Surrogate-model predictions

compound; functional; remark; work of separation W_sep [J/m²]
zirconium monotelluride (10-10)/LaCd(110) stack; ML-r2SCAN+rVV10; -; 1.44
vanadium(100)/rubidium oxide (111) stack; ML-r2SCAN+rVV10; this method failed a lab check: work of separation; 0.42
neodymium monotelluride (100)/PtCoO2(01-12) stack; ML-r2SCAN+rVV10; -; 2.16
triiron aluminide (111)/RbTmO2(0001) stack; ML-r2SCAN+rVV10; this method failed a lab check: work of separation; 0.35
Ag2GeS3(110)/CsS(011) stack; ML-r2SCAN+rVV10; -; 0.31
ZrIr3(110)/rhodium silicide (110) stack; ML-r2SCAN+rVV10; -; 4.61
tantalum diantimonide (001)/CdZnTe2(112) [zincblende (110)] stack; ML-r2SCAN+rVV10; this method failed a lab check: work of separation; 1.25
La(111) on Ti-ended Ti2GaC(0001) (211 MAX structure); ML-r2SCAN+rVV10; this method has passed no lab check, and failed one on pairs that react; 2.76
platinum silicide (111) covered by strontium(111); ML-r2SCAN+rVV10; this method has passed no lab check, and failed one on pairs that react; 2.26
Nb3Si2(111)/LiGa(111) stack; ML-r2SCAN+rVV10; -; 2.12
Nb2AlC(0001)/Bi2GeO5(100) stack; ML-r2SCAN+rVV10; this method failed a lab check: work of separation; 4
SrSn2As2(0001)/titanium trialuminide (112) stack; ML-r2SCAN+rVV10; -; 1.05
P-3m1 Pr2O2S(0001) on I41/a ZrGeO4(001); ML-r2SCAN+rVV10; -; 1.27
tristrontium silicate (110)/yttrium scandate (110) stack; ML-r2SCAN+rVV10; -; 1.69
HfMo2(111)/hafnium(0001) stack; ML-r2SCAN+rVV10; -; 5.8
Hf5Te4(110)/ruthenium diantimonide (010) stack; ML-r2SCAN+rVV10; this method failed a lab check: work of separation; 0.93
rubidium hydride (100)/actinium oxychloride (001) stack; ML-r2SCAN+rVV10; -; 0.21
hafnium(10-11)/copper aluminum ditelluride (001) stack; ML-r2SCAN+rVV10; this method failed a lab check: work of separation; 2.32
cobalt disilicide (111) covered by calcium(001); ML-r2SCAN+rVV10; this method has passed no lab check, and failed one on pairs that react; 2.57
silver gallium telluride (110)/GST(0001) stack; ML-r2SCAN+rVV10; -; 0.2
Cmc21 Al4CO4(010) on Imma Zn2SnO4(010) [spinel (110)]; ML-r2SCAN+rVV10; -; 2.02
dicobalt silicide (001)/TiIr3(111) stack; ML-r2SCAN+rVV10; -; 4.73
cesium(110)/Th2N2Te(103) stack; ML-r2SCAN+rVV10; this method failed a lab check: work of separation; 0.34
Mo3Te4(10-11)/HoTl(110) stack; ML-r2SCAN+rVV10; -; 1.56
Pt3Te4(0001)/magnesium diboride (10-10) stack; ML-r2SCAN+rVV10; -; 1.35
aluminum fluoride (10−10) covered by hafnium(0001); ML-r2SCAN+rVV10; this method failed a lab check: a work of adhesion's change between two substrates; 1.71
Sr2Nb5O9(001)/zirconium silicate (110) stack; ML-r2SCAN+rVV10; this method failed a lab check: work of separation; 1.2
Bi(0001) on MgSiN2(100) (β-NaFeO2 structure); ML-r2SCAN+rVV10; this method failed its lab check; 0.63
thulium(0001)/trichromium silicide (100) stack; ML-r2SCAN+rVV10; -; 3.69
NiMnSb(100)/strontium orthovanadate (01-12) stack; ML-r2SCAN+rVV10; this method failed a lab check: work of separation; 1.15
copper(II) sulfide (0001)/PtIn2(111) stack; ML-r2SCAN+rVV10; -; 1.26
Sr3SnO(100)/copper(I) bromide (110) stack; ML-r2SCAN+rVV10; this method failed a lab check: work of separation; 1.3